Machine-learning estimates, not calculations

Ni (Fm-3m), Sc_Ni bound to a nearest-neighbour Ni vacancy, fcc / ML-estimated r2SCAN / migration barrier 1.36 eV
GaSb, interstitially diffusing F in the +1 charge state, zinc-blende / ML-predicted HSE06 / migration barrier 1.29 eV